Neural-network predictions for materials that may not exist

(010) YTi4P5O22 surface in Cc by ML-r2SCAN meta-GGA → ionization energy 7.92 eV
cesium rubidium uranium oxide Cs3RbU2O8 in P-1, (122) surface plane by ML-r2SCAN meta-GGA → ionization energy 3.92 eV
(010) HfSiTe4 surface in Cmc21 by ML-r2SCAN+rVV10 → ionization energy 4.76 eV
lithium palladium iodide LiPdI3 in P21/m, (001) surface plane by ML-r2SCAN+rVV10 → ionization energy 6.08 eV
CaMn2O4 in I41/amd, (001) surface by ML-r2SCAN meta-GGA → ionization energy 4.45 eV
sodium thallium sulfide Na3TlS3 in P21/c, (10-2) surface plane by ML-r2SCAN meta-GGA → ionization energy 4.73 eV
potassium gold bismuth arsenide K4Au2BiAs in Amm2, (122) surface plane by ML-r2SCAN+rVV10 → ionization energy 2.60 eV
(110) intermetallic Li3Bi surface in Fm-3m by ML-r2SCAN+rVV10 → ionization energy 3.85 eV
Zn2Si3HgBAs7 in P-1, (-111) surface by ML-r2SCAN meta-GGA → ionization energy 5.20 eV
(211) La6RePb2Se5O10 surface in Ama2 by ML-r2SCAN meta-GGA → ionization energy 4.12 eV
(001) Sr7LiNbNiN7 surface in Pmmm by ML-r2SCAN+D4 → ionization energy 1.84 eV
(110) SrNiGe2O6 surface in C2/c by ML-r2SCAN+U → ionization energy 6.82 eV
(1-21) C10H10N2O3 surface in P-1 by ML-r2SCAN+rVV10 → ionization energy 5.52 eV
lithium magnesium aluminum phosphide LiMgAlP2 in Pna21, (110) surface plane by ML-r2SCAN meta-GGA → ionization energy 4.80 eV
Hf2MnN5 in Cm, (001) surface by ML-r2SCAN meta-GGA → ionization energy 5.29 eV
(100) Ge(SeS3)2 surface in P42/m by ML-r2SCAN+rVV10 → ionization energy 6.17 eV